compound & symmetry & method & remark & result \\
\hline
MgTa2Ir2 & P4/mbm & ML-r²SCAN & - & resistivity ρ at 300 K 39.5 μΩ cm \\
Mg0.8125Hg0.1875Se/Hg0.5Zn0.5S0.3125Se0.6875 (substrate: GaSb(001)) & - & ML-HSE06+SOC & this method failed a lab check & conduction band offset of Hg0.5Zn0.5S0.3125Se0.6875 with respect to Hg0.1875Mg0.8125Se -0.90 eV \\
cubic BN(110)/monoclinic Ga2O3(100) heterostructure & - & ML-r2SCAN+rVV10 with HSE06 band edges & - & valence band offset of BN with respect to Ga2O3 1.30 eV \\
amorphous Ta41B39H20 oxide & - & ML-r2SCAN+rVV10 & a learned potential made the glass & density 5.22 g/cm^3 \\